Predictions of a model fitted to DFT for known or invented materials

ML-HSE06 run on SnGe3O8 (Immm), Al replacing Sn (AlSn) (remark: further charges may be stable) finished: (0/1−) CTL above the VBM = 0.57 eV